Formula & Space group & Functional & Result \\
\hline
U2CoAl4Ge2 & P42/mmc & ML-DFT (r2SCAN) & cohesive energy 4.58 eV/atom \\
Mn3GeS4 & Pm & ML-r²SCAN+rVV10 shifted to the HSE06 gap & direct absorption at 589 nm 4.7 per μm \\